compound  symmetry  system  functional  ionization potential [eV]
Mg₄ZrN₄(001)  P-1  from the bulk band edges  ML-DFT-r2SCAN  4.09
CaAlP₂S₆(010)  Fdd2  from the bulk band edges  ML-DFT-r2SCAN  6.60
MgZn3O4  P21/c  (11-1) surface, from the bulk band edges  ML-DFT-r2SCAN  5.99
yttrium oxyhydroxide (YO(OH))  P2₁/m  (100) surface, from the bulk band edges  ML-DFT-r2SCAN  5.27
InZrSbO6  P2  (24-1) surface, from the bulk band edges  ML-r²SCAN+rVV10  7.84
ordered Sn₀.₇₅Si₀.₂₅O₂(11-20)  P3₂21  from the bulk band edges  ML-DFT-r2SCAN  8.58
Bi2(SO3)3  P21/c  (102) surface, from the bulk band edges  ML-DFT-HSE06  7.58
RaSrTi2O6  P4/mmm  (001) surface, from the bulk band edges  ML-DFT-r2SCAN  4.06